Estimates, from a fitted model

Columns: ML-estimated bulk modulus K [GPa]; ML-estimated shear modulus [GPa]
Ti6AlSiN4 is 207 127
Eu5.4La0.6Mo10O39 is 70 31.4
silver carbide (Ag3C) is 101 31.2
calcium gallium arsenide (CaGa2As2) is 63 41.3
SrBi2O4 is 26.5 19.4
Lu-Gd-Ni compound Lu0.85Gd0.15Ni5 is 155 72
GdCr0.92Ta0.08Sb3 is 79 35.4
GaKO6Sn2 is 118 59
calcium zinc silver fluoride (CaZn2AgF7) is 74 25.8
CoSb2S4 is 32.1 15.2
Gd3Mg3ScSi3O15 is 144 71
yttrium cobalt carbide (Y2CoC4) is 143 73
Nd3Eu9Cl4O32 is 102 37.7
barium cadmium sulfide (Ba0.99Cd0.01S) is 47.3 25.9
gold nitride (Au2N3) is 34.4 15.1
Ti0.3Si0.7O2 is 90 65